Values estimated by a neural network for materials that may not exist (not calculations)

ML-r2SCAN+U gives a V$_\text{Ba}^{0}$ center in BaMgNiF$_{6}$ (P$\bar{3}$1c, no. 163) (Ba-rich) a defect formation energy of 13.43 eV. ML-DFT (r2SCAN) predicts that a ZrGaGe$_{6}$(100) slab (Pmma, no. 51) has a surface energy of 0.90 J/m². ML-DFT (r2SCAN) gives Ir$_{2}$FeSi (P4/mmm, no. 123) a plasma frequency of 4.44 eV. ML-r2SCAN+rVV10 gives monolayer α-In2Se3 (tetrahedral In down) on Mo(110) a unrelaxed work of separation of 5.17 J/m². ML-DFT (r2SCAN) gives Y$_{2}$IrZn (Amm2, no. 38) a predicted band gap of 0.00 eV. ML-r2SCAN with HSE06 band edges gives Pd$_{3}$B deposited on boron phosphide (110) (remark: this method failed a lab check) an electron barrier of 1.27 eV. ML-r2SCAN with HSE06 band edges gives a V$_\text{O}$ center in rhombohedral SmOF (remark: further charges may be stable; 4f levels left out) a transition level above valence band (0/-1) of 5.61 eV. ML-DFT (r2SCAN) predicts that Li2Mo4O13 (P-1) has a shear modulus of 26.5 GPa. ML-r2SCAN+rVV10 with HSE06 band edges predicts that ML platinum ditelluride contacted by nickel(111) (remark: this method failed a lab check) has an electron barrier of 1.00 eV. ML-r2SCAN+U predicts that zircon-type HoCrO$_{4}$ (remark: 4f levels left out) has a predicted band gap of 0.31 eV. ML-hybrid DFT (HSE06) gives Rb$_{2}$MgH$_{7}$ (C2/c, no. 15) a predicted band gap of 3.33 eV. ML-HSE06 with spin–orbit coupling predicts that the In$_{0.9375}$Ga$_{0.0625}$As$_{0.9375}$Sb$_{0.0625}$/GaSb$_{0.8125}$As$_{0.1875}$ interface (substrate: GaSb(001)) (remark: this method failed a lab check) has an electron barrier from the first layer into the second of 0.65 eV. ML-DFT (r2SCAN) gives Ga as a dilute alloying solute in Co (Fm$\bar{3}$m, no. 225) a heat of solution from its element of -0.52 eV. ML-r2SCAN+rVV10 gives Fd-3m Y2Ti2O7(110) on C2/c BiO2(11-1) (remark: this method failed a lab check) a work of separation of 1.07 J/m². ML-r2SCAN with HSE06's shift predicts that amorphous Si58Ti28Al14 oxynitride with 22% N (remark: a learned potential made the glass; this method failed a lab check) has a predicted Tauc gap of 3.80 eV. ML-r2SCAN+rVV10 gives a stack of two CsF(H$_{2}$O)$_{2}$ monolayers (remark: this method failed a lab check) a work of separation of 0.534 J/m². ML-DFT (r2SCAN) predicts that the (001) surface of Sc5SnGe2 (C2) has a work function of 3.55 eV. ML-r2SCAN+rVV10 gives NbBr$_{2}$F$_{2}$ (C2, no. 5) a shear modulus of 13.1 GPa. ML-DFT (r2SCAN) gives Ge and Al on each other's sites in CaAl2Ge2 (Pnma) (charge: 0) an energy to exchange two nearby atoms of 1.84 eV. ML-DFT (r2SCAN) predicts that a SnIr(100) slab (Pmma, no. 51) has a work function of 4.69 eV. ML-r2SCAN+rVV10 with HSE06 band edges gives P-31m PbSb2O6(10-11) on 4H SiC(11-20) a valence offset (film less substrate) of -1.21 eV. ML-r2SCAN+rVV10 predicts that In(101) on Mg2SiO4(100) (olivine structure) (remark: this method failed a lab check) has a work of separation of 0.68 J/m². ML-r2SCAN+rVV10 gives SrPbS2 (P4/mmm) a hole mass of 0.165 m_e. ML-DFT-PBEsol predicts that Co$_{2}$CrAl (Fm$\bar{3}$m, no. 225) has a resistivity at 300 K of 60 μΩ cm. ML-r2SCAN+rVV10 predicts that amorphous zinc-selenium (44 at.% Zn and 56 at.% Se) (remark: a learned potential made the glass) has a density of 4.87 g/cm³. ML-DFT (r2SCAN) predicts that amorphous nickel-aluminum-yttrium-boron (49 at.% Ni, 26 at.% Al, 21 at.% Y and 4 at.% B) (remark: a learned potential made the glass; the modulus is about 15% above a fully relaxed glass's) has a Young's modulus of 89 GPa. ML-DFT (r2SCAN) gives Y$_{8}$Ta$_{3}$C$_{53}$ (P6$_{3}$/mmc, no. 194) a mean linear thermal expansion at 300 K of 5.6 ppm/K. an ML model of a dielectric-dependent hybrid with spin–orbit coupling gives K0.5Na0.5NbO3/AgTaO3 on LaScO3(001) (remark: this method failed a lab check) a hole barrier from the first layer into the second of -0.30 eV. ML-r2SCAN+rVV10 predicts that Li$_{8}$LaGa$_{7}$Te$_{16}$ (P2, no. 3) has an energy of formation of -0.82 eV per atom. ML-DFT (r2SCAN) gives Ca2RhCu3Se4 (P4/nmm) a shear modulus of 25.6 GPa. ML-DFT (r2SCAN) gives a-SiO$_{2}$/(Dy,Yb)O$_{x}$/a-HfO$_{2}$ (Dy:Yb = 50:50 in the interlayer) (remark: a learned potential made the glass; this method failed a lab check; the HfO2 is largely crystalline) a threshold shift of -0.339 V. ML-HSE06 with spin–orbit coupling predicts that the Hg$_{0.3125}$Zn$_{0.625}$Cd$_{0.0625}$S$_{0.625}$Se$_{0.375}$/In$_{0.5}$Al$_{0.125}$Ga$_{0.375}$As$_{0.5}$P$_{0.5}$ interface (substrate: GaAs(001)) (remark: this method failed a lab check) has a hole barrier from the first layer into the second of -0.68 eV.